Neural-network predictions (not calculations):

When amorphous SiO2/HfO2 with an oxide layer of 50% Tc and 50% P is calculated with ML-r2SCAN meta-GGA (remark: a learned potential made the glass; this method failed a lab check; the HfO2 is largely crystalline), the ΔV_th is -0.333 V.
When amorphous SiO2/HfO2 with an oxide layer of 75% Po and 25% Ra is calculated with ML-r2SCAN meta-GGA (remark: a learned potential made the glass; this method failed a lab check; the HfO2 is largely crystalline), the ΔV_th is -1.104 V.
We ran ML-r2SCAN meta-GGA on the a-SiO2/a-HfO2 heterostructure with a ternary oxide interlayer of 75 cation% Ta and 25 cation% Te (remark: a learned potential made the glass; this method failed a lab check; the HfO2 is largely crystalline) and found that its ΔV_th is -0.527 V.
When YbO_x-inserted amorphous SiO2/HfO2 is calculated with ML-r2SCAN meta-GGA (remark: a learned potential made the glass; this method failed a lab check; the HfO2 is largely crystalline), the ΔV_th is -0.253 V.
We ran ML-r2SCAN meta-GGA on the a-SiO2/a-HfO2 heterostructure with a ternary oxide interlayer of 50 cation% Mg and 50 cation% Zr (remark: a learned potential made the glass; this method failed a lab check; the HfO2 is largely crystalline) and found that its ΔV_th is -0.186 V.
When the a-SiO2/a-HfO2 heterostructure with a ternary oxide interlayer of 75 cation% Ga and 25 cation% Ge is calculated with ML-r2SCAN meta-GGA (remark: a learned potential made the glass; this method failed a lab check; the HfO2 is largely crystalline), the ΔV_th is 0.111 V.
When amorphous SiO2/HfO2 with a dipole layer of Ac oxide (3.6×10¹⁴ cations/cm²) is calculated with ML-r2SCAN meta-GGA (remark: a learned potential made the glass; this method failed a lab check; the HfO2 is largely crystalline), the ΔV_th is -0.599 V.
When the a-SiO2/a-HfO2 heterostructure with a ternary oxide interlayer of 50 cation% La and 50 cation% Tl is calculated with ML-r2SCAN meta-GGA (remark: a learned potential made the glass; this method failed a lab check; the HfO2 is largely crystalline), the ΔV_th is -0.916 V.
We ran ML-r2SCAN meta-GGA on the a-SiO2/a-HfO2 heterostructure with a ternary oxide interlayer of 75 cation% Ta and 25 cation% Hg (remark: a learned potential made the glass; this method failed a lab check; the HfO2 is largely crystalline) and found that its ΔV_th is -0.520 V.
We ran ML-r2SCAN meta-GGA on the a-SiO2/a-HfO2 heterostructure with a ternary oxide interlayer of 75 cation% Th and 25 cation% Sr (remark: a learned potential made the glass; this method failed a lab check; the HfO2 is largely crystalline) and found that its ΔV_th is -0.614 V.
We ran ML-r2SCAN meta-GGA on the a-SiO2/a-HfO2 heterostructure with a ternary oxide interlayer of 75 cation% Mo and 25 cation% Li (remark: a learned potential made the glass; this method failed a lab check; the HfO2 is largely crystalline) and found that its ΔV_th is -0.570 V.
We ran ML-r2SCAN meta-GGA on TmO_x-inserted amorphous SiO2/HfO2 (remark: a learned potential made the glass; this method failed a lab check; the HfO2 is largely crystalline) and found that its ΔV_th is -0.244 V.
We ran ML-r2SCAN meta-GGA on the a-SiO2/a-HfO2 heterostructure with a ternary oxide interlayer of 50 cation% Ba and 50 cation% Pa (remark: a learned potential made the glass; this method failed a lab check; the HfO2 is largely crystalline) and found that its ΔV_th is -0.688 V.
We ran ML-r2SCAN meta-GGA on amorphous SiO2/HfO2 with an oxide layer of 75% Ag and 25% Ba (remark: a learned potential made the glass; this method failed a lab check; the HfO2 is largely crystalline) and found that its ΔV_th is -1.099 V.
We ran ML-r2SCAN meta-GGA on the a-SiO2/a-HfO2 heterostructure with a ternary oxide interlayer of 75 cation% Li and 25 cation% Dy (remark: a learned potential made the glass; this method failed a lab check; the HfO2 is largely crystalline) and found that its ΔV_th is -0.763 V.
When the a-SiO2/a-HfO2 heterostructure with a ternary oxide interlayer of 75 cation% B and 25 cation% Y is calculated with ML-r2SCAN meta-GGA (remark: a learned potential made the glass; this method failed a lab check; the HfO2 is largely crystalline), the ΔV_th is -0.229 V.
We ran ML-r2SCAN meta-GGA on the a-SiO2/a-HfO2 heterostructure with a ternary oxide interlayer of 50 cation% Ti and 50 cation% Ga (remark: a learned potential made the glass; this method failed a lab check; the HfO2 is largely crystalline) and found that its ΔV_th is 0.046 V.
We ran ML-r2SCAN meta-GGA on the a-SiO2/a-HfO2 heterostructure with a ternary oxide interlayer of 50 cation% Ge and 50 cation% Li (remark: a learned potential made the glass; this method failed a lab check; the HfO2 is largely crystalline) and found that its ΔV_th is -0.546 V.
We ran ML-r2SCAN meta-GGA on amorphous SiO2/HfO2 with an oxide layer of 75% B and 25% Ag (remark: a learned potential made the glass; this method failed a lab check; the HfO2 is largely crystalline) and found that its ΔV_th is -0.624 V.
We ran ML-r2SCAN meta-GGA on the a-SiO2/a-HfO2 heterostructure with a ternary oxide interlayer of 75 cation% Ta and 25 cation% La (remark: a learned potential made the glass; this method failed a lab check; the HfO2 is largely crystalline) and found that its ΔV_th is -0.264 V.
When the a-SiO2/a-HfO2 heterostructure with a ternary oxide interlayer of 50 cation% Li and 50 cation% U is calculated with ML-r2SCAN meta-GGA (remark: a learned potential made the glass; this method failed a lab check; the HfO2 is largely crystalline), the ΔV_th is -0.594 V.
We ran ML-r2SCAN meta-GGA on amorphous SiO2/HfO2 with an oxide layer of 75% Mo and 25% Y (remark: a learned potential made the glass; this method failed a lab check; the HfO2 is largely crystalline) and found that its ΔV_th is -0.256 V.
When the a-SiO2/a-HfO2 heterostructure with a ternary oxide interlayer of 75 cation% Pa and 25 cation% In is calculated with ML-r2SCAN meta-GGA (remark: a learned potential made the glass; this method failed a lab check; the HfO2 is largely crystalline), the ΔV_th is -0.175 V.
We ran ML-r2SCAN meta-GGA on amorphous SiO2/HfO2 with an oxide layer of 75% Te and 25% Nb (remark: a learned potential made the glass; this method failed a lab check; the HfO2 is largely crystalline) and found that its ΔV_th is -0.803 V.
When the a-SiO2/a-HfO2 heterostructure with a ternary oxide interlayer of 75 cation% Ca and 25 cation% Ce is calculated with ML-r2SCAN meta-GGA (remark: a learned potential made the glass; this method failed a lab check; the HfO2 is largely crystalline), the ΔV_th is -0.752 V.
When the a-SiO2/a-HfO2 heterostructure with a ternary oxide interlayer of 75 cation% Na and 25 cation% Al is calculated with ML-r2SCAN meta-GGA (remark: a learned potential made the glass; this method failed a lab check; the HfO2 is largely crystalline), the ΔV_th is -1.206 V.
When the a-SiO2/a-HfO2 heterostructure with a ternary oxide interlayer of 75 cation% Sn and 25 cation% P is calculated with ML-r2SCAN meta-GGA (remark: a learned potential made the glass; this method failed a lab check; the HfO2 is largely crystalline), the ΔV_th is -0.159 V.
When the a-SiO2/a-HfO2 heterostructure with a ternary oxide interlayer of 75 cation% Ac and 25 cation% Tc is calculated with ML-r2SCAN meta-GGA (remark: a learned potential made the glass; this method failed a lab check; the HfO2 is largely crystalline), the ΔV_th is -0.553 V.
When amorphous SiO2/HfO2 with an oxide layer of 75% Sc and 25% Ge is calculated with ML-r2SCAN meta-GGA (remark: a learned potential made the glass; this method failed a lab check; the HfO2 is largely crystalline), the ΔV_th is -0.119 V.
We ran ML-r2SCAN meta-GGA on amorphous SiO2/HfO2 with an oxide layer of 75% Sn and 25% B (remark: a learned potential made the glass; this method failed a lab check; the HfO2 is largely crystalline) and found that its ΔV_th is -0.041 V.
We ran ML-r2SCAN meta-GGA on the a-SiO2/a-HfO2 heterostructure with a ternary oxide interlayer of 75 cation% Ti and 25 cation% La (remark: a learned potential made the glass; this method failed a lab check; the HfO2 is largely crystalline) and found that its ΔV_th is -0.219 V.
When amorphous SiO2/HfO2 with an oxide layer of 75% Ta and 25% Pb is calculated with ML-r2SCAN meta-GGA (remark: a learned potential made the glass; this method failed a lab check; the HfO2 is largely crystalline), the ΔV_th is -0.377 V.